an ML model of a learned potential predicts that As0.1Sb0.32Se0.58 glass has a dens. of 5.01 g/cc.
ML-r²SCAN+rVV10 gives monoclinic Ca5GeAs2 [C2/c] a predicted VBM–CBM gap of 0.55 eV.
ML-r²SCAN+rVV10 predicts that monoclinic K2CaMgBr6 [P21/c] has an average electron effective mass of 0.36 m₀.
ML-r²SCAN+D3 gives Ge0.27As0.19Te0.48Se0.06 glass (remark: a learned potential made the glass) a predicted bandgap without tail states of 1.03 eV.
ML-r2SCAN gives RuSc on amorphous Al2O3 (remark: a learned potential made the glass) an unrelaxed W_sep of 3.42 J m-2.
ML-r²SCAN+rVV10 predicts that the (010) face of orthorhombic Ag2ZnAsTe2S2 [Fmm2] has an E_surf of 0.37 J m-2.
ML-r2SCAN gives amorphous SiO2/HfO2 with an oxide layer of 75% Al and 25% Ta (remark: a learned potential made the glass; this method failed a lab check; the HfO2 is largely crystalline) a shift in threshold voltage of 0.147 V.
ML-HSE06 gives tetragonal ScZrCN [P4/mmm] a predicted VBM–CBM gap of 0.00 eV.
ML-r²SCAN with HSE06 band edges predicts that Hf2Pd on ZnS(001) (remark: this method failed a lab check) has a barrier height ΦBn of 0.98 eV.
ML-r2SCAN gives ZrPb7O16 [P2/m] (temperature: 300) an isotropic average of the lattice thermal conductivity tensor at 300 K without isotopic disorder (phonon Boltzmann equation, r2SCAN meta-GGA) of 6.8 W m⁻¹ K⁻¹.
ML-r²SCAN+rVV10 predicts that Y8BTe3Se3 [R-3m] has a predicted VBM–CBM gap of 0.00 eV.
ML-r²SCAN+rVV10 predicts that HfSiOxNy glass (Hf:Si = 64:36, O:N = 60:40) (remark: a learned potential made the glass) has a Young's modulus (Y) of 149 GPa.